Estimates for ideal, clean interfaces

With surrogate r2SCAN+rVV10, we obtain for the IrGe$_4$(10$\bar{1}$0) (P3$_1$21)/W(100) (Im$\bar{3}$m) interface a work of separation of 4.1 J/m².

Calculations on the Bi$_2$Ru$_2$O$_7$(100) (Fd$\bar{3}$m)/ZnS(110) (F$\bar{4}$3m) interface with surrogate r2SCAN+rVV10 (remark: this method failed a lab check: work of separation) yield a work of separation of 0.9 J/m².

With surrogate r2SCAN+rVV10, we obtain for the RbLaSe$_2$(10$\bar{1}$4) (R$\bar{3}$m)/GaBO$_3$(10$\bar{1}$1) (R$\bar{3}$c) interface a work of separation of 1.1 J/m².

Calculations on P-3m1 TiSe2(0001) on Pnma GdGaO3(100) with surrogate r2SCAN+rVV10 (remark: this method failed a lab check: work of separation) yield a work of separation of 0.5 J/m².

With surrogate r2SCAN+rVV10, we obtain for the Ce(001)/TaN-terminated Ta$_2$N(11$\bar{2}$1) interface (remark: this method has passed no lab check, and failed one on pairs that react) a work of separation of 2.9 J/m².

Calculations on P6/mmm NbAu2(10-10) on Pnma NiSi(111) with surrogate r2SCAN+rVV10 yield a work of separation of 4.1 J/m².

With surrogate r2SCAN+rVV10, we obtain for Cu(001) on SiO2(110) (rutile structure) (remark: this method failed a lab check: a work of adhesion's change between two substrates) a work of separation of 0.9 J/m².

With surrogate r2SCAN+rVV10, we obtain for the Ag$_2$GeO$_3$(010) (P2$_1$2$_1$2$_1$)/PbO(100) (Pbcm) interface a work of separation of 0.6 J/m².

Calculations on the Ta$_2$N(10$\bar{1}$0) (P$\bar{3}$1m)/MoO$_2$(100) (P4$_2$/mnm) interface with surrogate r2SCAN+rVV10 yield a work of separation of 3.4 J/m².

With surrogate r2SCAN+rVV10, we obtain for the Fe$_4$N(111) (Pm$\bar{3}$m)/Cu$_3$Ge(100) (Pmmn) interface a work of separation of 3.7 J/m².

Calculations on the La(111) (Fm$\bar{3}$m)/Si$_3$N$_4$(0001) (P6$_3$/m) interface with surrogate r2SCAN+rVV10 (remark: this method failed a lab check: work of separation) yield a work of separation of 3.6 J/m².

Calculations on the Be(0001)/N-terminated ε-TaN-type TaN(11$\bar{2}$1) interface with surrogate r2SCAN+rVV10 (remark: this method has passed no lab check, and failed one on pairs that react) yield a work of separation of 2.7 J/m².

Calculations on the Ti$_3$Se$_4$(10$\bar{1}$0) (P6$_3$/m)/Hf(0001) (P6$_3$/mmc) interface with surrogate r2SCAN+rVV10 yield a work of separation of 2.3 J/m².

Calculations on the BiOBr(001) (P4/nmm)/SrSnO$_3$(101) (Pnma) interface with surrogate r2SCAN+rVV10 yield a work of separation of 0.4 J/m².

With surrogate r2SCAN+rVV10, we obtain for the Cr$_5$B$_3$(112) (I4/mcm)/CuPN$_2$(110) (I$\bar{4}$2d) interface (remark: this method failed a lab check: work of separation) a work of separation of 4 J/m².

Calculations on the Li$_3$Sb(110) (Fm$\bar{3}$m)/Cu$_3$TaSe$_4$(110) (P$\bar{4}$3m) interface with surrogate r2SCAN+rVV10 yield a work of separation of 0.9 J/m².

With surrogate r2SCAN+rVV10, we obtain for the ScPt(111) (Pm$\bar{3}$m)/ZrRu(111) (Pm$\bar{3}$m) interface a work of separation of 4.7 J/m².

With surrogate r2SCAN+rVV10, we obtain for the Ni$_3$Si(100) (Pm$\bar{3}$m)/Nb$_2$Se$_3$(10$\bar{1}$) (P2$_1$/m) interface a work of separation of 2.1 J/m².

Calculations on the BaGeO$_3$(001) (P2$_1$2$_1$2$_1$)/Sr$_3$P$_4$(010) (Fdd2) interface with surrogate r2SCAN+rVV10 yield a work of separation of 0.7 J/m².

With surrogate r2SCAN+rVV10, we obtain for Fm-3m RbCl(110) on F-43m ScAuSn(110) a work of separation of 0.8 J/m².

Calculations on the NbPd$_3$(112) (I4/mmm)/TiIr$_3$(111) (Pm$\bar{3}$m) interface with surrogate r2SCAN+rVV10 yield a work of separation of 5.2 J/m².

Calculations on the TlBiS$_2$(0001) (R$\bar{3}$m)/BaS$_3$(100) (P$\bar{4}$2$_1$m) interface with surrogate r2SCAN+rVV10 yield a work of separation of 0.4 J/m².

Calculations on the ZrB$_2$(10$\bar{1}$1) (P6/mmm)/Cu$_2$SnTe$_3$(010) (Imm2) interface with surrogate r2SCAN+rVV10 yield a work of separation of 1.7 J/m².

With surrogate r2SCAN+rVV10, we obtain for Rh(001) on Ni2Si(210) (Co2Si structure) (remark: this method has passed no lab check, and failed one on pairs that react) a work of separation of 4.6 J/m².